Estimates, from a fitted model

ML-estimated bulk modulus [GPa]
Zr2Sr intermetallic: 40.6
Mg0.72Fe0.28O (magnesium iron oxide) (Fm-3m, cubic): 159
TaPtS (tantalum platinum sulfide): 180
cerium(IV) germanate: 171
Ag2HfMo3O12 (silver hafnium molybdenum oxide): 87
N2S: 8.9
PtSiO4: 128
ZrCoO3 (zirconium cobalt oxide): 172
Ti4GaN3 (titanium gallium nitride): 222
K2SiHg3H12: 15.0
TiZn0.9Ga2.1 intermetallic (Pm-3m, cubic): 105
CaRuF6: 12.5
Pb0.8Ru0.2O2 (lead ruthenium oxide): 135
TaSF9: 10.9
Rh2CS: 169
CuGeRuO: 135